Estimated by a model fitted to DFT

With ML-estimated r2SCAN+rVV10, we obtain for a TlBiTe2(0001) [R-3m]/Te2O5(100) [P21] stack a work of separation of 0.63 J/m².
Calculations on a BiOI(001) [P4/nmm]/LaP(100) [Fm-3m] stack with ML-estimated r2SCAN+rVV10 yield a work of separation of 0.38 J/m².
Calculations on a Hf3Ge2(111) [P4/mbm]/As2Te3(001) [C2/m] stack with ML-estimated r2SCAN+rVV10 (remark: this method failed a lab check: work of separation) yield a work of separation of 2.53 J/m².
With ML-estimated r2SCAN+rVV10, we obtain for an IrSi(011) [Pnma]/GaN(11-20) [P63mc] stack (remark: this method failed a lab check: work of separation) a work of separation of 2.22 J/m².
Calculations on Pnma Ir2Si(001) on I4/mcm Co2B(101) with ML-estimated r2SCAN+rVV10 yield a work of separation of 4.05 J/m².
Calculations on an YCuS2(100) [Pnma]/SrP(10-10) [P-62m] stack with ML-estimated r2SCAN+rVV10 yield a work of separation of 0.99 J/m².
With ML-estimated r2SCAN+rVV10, we obtain for a Ta5N6(10-10) [P63/mcm]/WB2(0001) [P63/mmc] stack a work of separation of 4.56 J/m².
Calculations on an AlGaN2(010) [Pmc21] [wurtzite (10-10)]/K3AuO(110) [Pm-3m] stack with ML-estimated r2SCAN+rVV10 yield a work of separation of 0.61 J/m².